# Learned estimates of DFT results for known or invented materials (not simulated directly)

When non-crystalline silicon aluminum lanthanum magnesium oxynitride (Si0.28Al0.27La0.27Mg0.18O1.371N0.119) is calculated with ML-r2SCAN with HSE06's shift (remark: a learned potential made the glass; this method failed a lab check), the refractive index at 633 nm is 1.792.
When non-crystalline Si0.67P0.17Zr0.16O2.08 is calculated with ML-r2SCAN with HSE06's shift (remark: a learned potential made the glass; this method failed a lab check), the refractive index at 633 nm is 1.560.
When amorphous Pt64Al36 oxide is calculated with ML-r2SCAN with HSE06's shift (remark: a learned potential made the glass; this method failed a lab check), the refractive index at 633 nm is 2.035.
We ran ML-r2SCAN with HSE06's shift on non-crystalline N0.53Hf0.47 (mass density 2.342 g cm⁻³) (remark: a learned potential made the glass; this method failed a lab check) and found that its refractive index at 633 nm is 2.484.
We ran ML-r2SCAN with HSE06's shift on non-crystalline Sc0.97Si0.03Ox (remark: a learned potential made the glass; this method failed a lab check) and found that its refractive index at 633 nm is 2.083.
We ran ML-r2SCAN with HSE06's shift on amorphous Pd61In24Sn15 oxide (remark: a learned potential made the glass; this method failed a lab check) and found that its refractive index at 633 nm is 2.210.
We ran ML-r2SCAN with HSE06's shift on non-crystalline niobium magnesium boron oxynitride (Nb0.78Mg0.16B0.06O0.923N0.852) (remark: a learned potential made the glass; this method failed a lab check) and found that its refractive index at 633 nm is 2.543.
We ran ML-r2SCAN with HSE06's shift on non-crystalline boron aluminum silicon oxynitride (B0.6Al0.22Si0.18O0.636N0.636) (remark: a learned potential made the glass; this method failed a lab check) and found that its refractive index at 633 nm is 1.738.
We ran ML-r2SCAN with HSE06's shift on non-crystalline silicon aluminum oxynitride (Si0.52Al0.48O1.485N0.184) (remark: a learned potential made the glass; this method failed a lab check) and found that its refractive index at 633 nm is 1.623.
When amorphous Al46Hf33Ag14Nb7 oxide is calculated with ML-r2SCAN with HSE06's shift (remark: a learned potential made the glass; this method failed a lab check), the refractive index at 633 nm is 1.952.
When non-crystalline aluminum tungsten boron oxynitride (Al0.36W0.36B0.28O0.816N0.816) is calculated with ML-r2SCAN with HSE06's shift (remark: a learned potential made the glass; this method failed a lab check), the refractive index at 633 nm is 2.126.
We ran ML-r2SCAN with HSE06's shift on non-crystalline Lu0.47La0.39Ge0.14O1.57 (remark: a learned potential made the glass; this method failed a lab check) and found that its refractive index at 633 nm is 1.997.
When Hf-Si-O-N glass (cation ratio Hf:Si = 89:11, N/(N+O) = 0.15) is calculated with ML-r2SCAN with HSE06's shift (remark: a learned potential made the glass; this method failed a lab check), the refractive index at 633 nm is 2.147.
We ran ML-r2SCAN with HSE06's shift on non-crystalline Si0.67Y0.23O0.1 (mass density 2.358 g cm⁻³) (remark: a learned potential made the glass; this method failed a lab check) and found that its refractive index at 633 nm is 3.35.
We ran ML-r2SCAN with HSE06's shift on non-crystalline Al0.56La0.25Ca0.19O1.41 (remark: a learned potential made the glass; this method failed a lab check) and found that its refractive index at 633 nm is 1.793.
We ran ML-r2SCAN with HSE06's shift on amorphous Y63W19Sn18 oxide (remark: a learned potential made the glass; this method failed a lab check) and found that its refractive index at 633 nm is 2.019.